Neural-network predictions:

Within ML-DFT-r2SCAN, amorphous La65Si18Ta17 oxide (remark: a learned potential made the glass) is found to have a formation energy of -3.44 eV/atom.

amorphous Si52Sc31Y17 oxide was studied in ML-DFT-r2SCAN (remark: a learned potential made the glass), where its formation energy equals -3.29 eV/atom.

amorphous Si75Al20Ti5 oxide was studied in ML-DFT-r2SCAN (remark: a learned potential made the glass), where its formation energy equals -2.95 eV/atom.

Within ML-DFT-r2SCAN, amorphous silicon strontium oxynitride (Sr/(Si+Sr) = 0.29, N/(N+O) = 0.24) (remark: a learned potential made the glass) is found to have a formation energy of -2.56 eV/atom.

Within ML-r2SCAN+D3, a-Ga0.21Ge0.32Se0.27S0.2 (remark: a learned potential made the glass) is found to have a formation energy of -0.30 eV/atom.

Within ML-DFT-r2SCAN, a-Al0.47Ti0.42Si0.11O1.765 (remark: a learned potential made the glass) is found to have a formation energy of -3.03 eV/atom.

amorphous Al80Mg12Sb8 oxide was studied in ML-DFT-r2SCAN (remark: a learned potential made the glass), where its formation energy equals -2.95 eV/atom.

amorphous La66Al29Se5 oxide was studied in ML-DFT-r2SCAN (remark: a learned potential made the glass), where its formation energy equals -3.40 eV/atom.

Within ML-r2SCAN+D3, amorphous Si22Sb78 (remark: a learned potential made the glass) is found to have a formation energy of 0.03 eV/atom.

Within ML-r2SCAN+D3, a-Ga0.14As0.05Te0.81 (remark: a learned potential made the glass) is found to have a formation energy of -0.02 eV/atom.

Within ML-r2SCAN+D3, amorphous Ge9As3Te81Se7 (remark: a learned potential made the glass) is found to have a formation energy of 0.08 eV/atom.

Within ML-r2SCAN+D3, a-Ge0.06As0.09Se0.43S0.42 (remark: a learned potential made the glass) is found to have a formation energy of 0.01 eV/atom.

amorphous Al58Si42 oxynitride with 18% N was studied in ML-DFT-r2SCAN (remark: a learned potential made the glass), where its formation energy equals -2.64 eV/atom.

Within ML-r2SCAN+D3, a-Ge0.25Sb0.16Te0.18Se0.41 (remark: a learned potential made the glass) is found to have a formation energy of -0.11 eV/atom.

a-Ge0.12As0.32Te0.46Se0.1 was studied in ML-r2SCAN+D3 (remark: a learned potential made the glass), where its formation energy equals 0.08 eV/atom.

Within ML-DFT-r2SCAN, amorphous silicon tantalum aluminum oxynitride (Ta/(Si+Ta+Al) = 0.2, Al/(Si+Ta+Al) = 0.07, N/(N+O) = 0.24) (remark: a learned potential made the glass) is found to have a formation energy of -2.38 eV/atom.